These calculated values have been blurred a little, so none is exact.

The approximate HSE06 bulk-to-interface segregation energy ΔE_seg (Al0.5Ga0.5As bulk reference) for interfacial As-site Sb in the Al0.5Ga0.5As/GaAs(001) heterostructure (impurity sheet density 1.56×10¹⁴ cm⁻²) is about -0.14 eV.
Result for Fe incorporated on Al or Ga sites at the AlAs/GaAs(001) heterojunction interface (impurity sheet density 1.56×10¹⁴ cm⁻²), approximate r2SCAN level, bulk-to-interface segregation energy ΔE_seg (GaAs bulk reference): 0.0 eV.
In the approximate r2SCAN description of O in place of As or P at the interface of In0.5Ga0.5P on GaAs(001) (0.78×10¹⁴ per cm²), the bulk-to-interface segregation energy ΔE_seg (In0.5Ga0.5P bulk reference) is about 0.04 eV.
Approximate r2SCAN bulk-to-interface segregation energy ΔE_seg (In0.5Ga0.5P bulk reference) for interfacial P-site Te in the In0.5Al0.5P/In0.5Ga0.5P(001) heterostructure (impurity sheet density 0.78×10¹⁴ cm⁻²): 0.1 eV.
For interfacial As-site S in the Al0.5Ga0.5As/GaAs(001) heterostructure (impurity sheet density 1.56×10¹⁴ cm⁻²), approximate HSE06 gives the bulk-to-interface segregation energy ΔE_seg (Al0.5Ga0.5As bulk reference) as about -0.03 eV.
The E(impurity at interface) − E(impurity in bulk Ge) obtained with approximate r2SCAN for substitutional N on Ge or Si sites at the Ge/Si(111) interface (impurity sheet density 1.95×10¹⁴ cm⁻²) (remark: another sort of site lies lower) is about -0.5 eV.
For a system consisting of substitutional B on the Si site at the GaP/Si(001) interface (impurity sheet density 1.69×10¹⁴ cm⁻²), the approximate HSE06 E(impurity at interface) − E(impurity in bulk Si) is about -0.25 eV.
Note that the approximate r2SCAN E(impurity at interface) − E(impurity in bulk Ge) for Li as an interstitial at the interface of Ge on Si(110) (0.8×10¹⁴ per cm²) is about 0.06 eV.
